Note: every value here is a machine-learned estimate of the named method's result; none was calculated or measured. Some random noise has been added.

The value we adopt for the surrogate HSE06 binding energy (separated minus paired, all defects neutral) of SiGe, ordered as zinc blende (the real alloy is random) containing the H interstitial and B at a site normally held by Ge as nearest neighbours is 1.58 eV.
The entry for an extra Al atom between lattice sites immediately neighbouring Au at a site normally held by Si in SiGe (F-43m) records the surrogate HSE06 neutral-pair binding energy as about 2.1 eV.
In the surrogate HSE06 description of the Cd_Si substitutional defect next to interstitial Cl in silicon, the neutral-state binding energy is about 1.2 eV.
Based on surrogate r2SCAN, the best-site segregation energy (interface minus semiconductor interior) for one Nb atom in an interstitial position at the Si(001) face beneath a layer of amorphous La0.8Si0.2O1.6 (remark: an idealized interface; a learned potential made the glass) is estimated at -0.36 eV.
Method: surrogate HSE06; property: total binding energy; structure: the vacancy-centred InSn2V cluster in silicon (remark: all defects neutral); value: 3.1 eV.
Surrogate HSE06 pair binding strength (energy by which the neutral pair lies below its separate neutral constituents) for interstitial Ni directly beside N at an interstitial site in zinc-blende GaSb: 1.9 eV.
If surrogate r2SCAN+rVV10 is used for the Hf(0001)/Mo-ended A15-type Mo3Si(110) boundary decorated with an amount of F equivalent to 0.45 ML (remark: this method has passed no lab check, and failed one on pairs that react), the resulting relaxed separation work (lower of the values for leaving the impurity on the film or on the substrate) is 2.8 J/m2.
At the surrogate r2SCAN level, the segregation energy (final minus initial energy as the dopant leaves the semiconductor interior for the best interface site) for B substituting for Si located at the Si(110)/Ti3Rh5 boundary (remark: an idealized interface) is -0.8 eV.
For the Cu(001)/NbC(110) (rock salt structure) boundary decorated with 0.17 ML of Si (remark: this method has passed no lab check, and failed one on pairs that react), the relaxed film-substrate work of separation expected from surrogate r2SCAN+rVV10 is 3.05 J/m2.
Q: What is the surrogate r2SCAN bulk-to-interface transfer energy (dopant energy at the best interface site minus that in the semiconductor) for As at a site normally held by Ge at the interface that Ge(001) forms with V3Si (A15) (remark: an idealized interface)? A: -1.4 eV.
When the Ta(110)/TiB(101) (FeB structure) junction incorporating C at 2.9 atoms per nm² (remark: this method has passed no lab check, and failed one on pairs that react) is treated with surrogate r2SCAN+rVV10, the interfacial work of separation is 4.83 J/m2.
The surrogate HSE06 prediction for the binding energy (energy released when two neutral defects form a neutral pair) of the nearest-neighbour pair of the Pt_Si substitutional defect and the In_Si substitutional defect in silicon is about 0.9 eV.
In surrogate HSE06, the defect-pair binding energy associated with the Cl_O substitutional defect and Fe substituting for Ge side by side in quartz-type GeO2 (remark: all defects neutral) is about 4.90 eV.
